## ScCo3O7 (P-1), neutral cobalt-site vacancy, Co-rich conditions
ML-r²SCAN results
unrelaxed formation energy: 7.3 eV

## BiHS2 (Cm)
ML-r2SCAN+rVV10 results
transverse sound speed: 1.55 km/s